Estimated by a model fitted to DFT

Ti(0001) (P63/mmc)/CoSi(110) (P213) junction; estimated r²SCAN+rVV10; interfacial work of separation 4.33 J/m2
P21/m ZrTe3(001) on I4mm Pb2ZrTiO6(100) [perovskite (110)]; estimated r²SCAN+rVV10 (remark: this method failed a lab check: work of separation); interfacial work of separation 0.44 J/m2
Ag(100) (Fm-3m)/ZrTe(10-11) (P-6m2) junction; estimated r²SCAN+rVV10; interfacial work of separation 1.78 J/m2
CoAl(110) on Si-ended V3Si(111) (A15 structure); estimated r²SCAN+rVV10 (remark: this method has passed no lab check, and failed one on pairs that react); interfacial work of separation 3.74 J/m2
P63mc AlN(11-20) on C2/c SnNb2O6(100); estimated r²SCAN+rVV10; interfacial work of separation 1.2 J/m2
Sn(110) (I41/amd)/GaAs(110) (F-43m) junction; estimated r²SCAN+rVV10 (remark: this method failed a lab check: work of separation); interfacial work of separation 0.78 J/m2
BaPd(010) (Cmcm)/Te2SO7(010) (Pmn21) junction; estimated r²SCAN+rVV10 (remark: this method failed a lab check: work of separation); interfacial work of separation 0.87 J/m2
AgCuS(110) (Cmcm)/Cu3TaSe4(110) (P-43m) junction; estimated r²SCAN+rVV10; interfacial work of separation 1.01 J/m2
La2BiO2(101) (I4/mmm)/Cu(111) (Fm-3m) junction; estimated r²SCAN+rVV10; interfacial work of separation 1.59 J/m2
TaO2(110) (P42/mnm)/ZnGeP2(100) (I-42d) junction; estimated r²SCAN+rVV10 (remark: this method failed a lab check: work of separation); interfacial work of separation 1.01 J/m2
Au(111) (Fm-3m)/SnO2(100) (P42/mnm) junction; estimated r²SCAN+rVV10 (remark: this method failed a lab check: work of separation); interfacial work of separation 0.76 J/m2
Co2MnSi(111) (Fm-3m)/Ca(100) (Fm-3m) junction; estimated r²SCAN+rVV10; interfacial work of separation 2.77 J/m2
ZrB2(10-11) (P6/mmm)/Bi2Te3(0001) (R-3m) junction; estimated r²SCAN+rVV10 (remark: this method failed a lab check: work of separation); interfacial work of separation 1.03 J/m2
Ba3P14(010) (P21/c)/InSb(100) (F-43m) junction; estimated r²SCAN+rVV10; interfacial work of separation 0.73 J/m2
Ta5B6(010) (Cmmm)/YbIn(110) (Pm-3m) junction; estimated r²SCAN+rVV10; interfacial work of separation 3.05 J/m2
P63/mmc Pr(0001) on Pmc21 AlInN2(010) [wurtzite (10-10)]; estimated r²SCAN+rVV10 (remark: this method failed a lab check: work of separation); interfacial work of separation 2.78 J/m2